{"compound": "amorphous Te₀.₆₄S₀.₁₆Sb₀.₁₅Si₀.₀₅", "method": "ML-HSE06 hybrid DFT", "remark": "a learned potential made the glass", "predicted gap without tail states [eV]": 1.33}
{"compound": "amorphous Te₀.₃₂As₀.₂₆Ge₀.₁₉Ta₀.₁₂Se₀.₁₁", "method": "ML-r2SCAN+D3", "remark": "a learned potential made the glass", "predicted gap without tail states [eV]": 1.25}
{"compound": "amorphous As31S69", "method": "ML-HSE06 hybrid DFT", "remark": "a learned potential made the glass", "predicted gap without tail states [eV]": 2.78}
{"compound": "amorphous Y₀.₅₃Si₀.₃₈Al₀.₀₉Ox", "method": "ML-r2SCAN meta-GGA", "remark": "a learned potential made the glass", "predicted Eg (with band tails) [eV]": 4.56}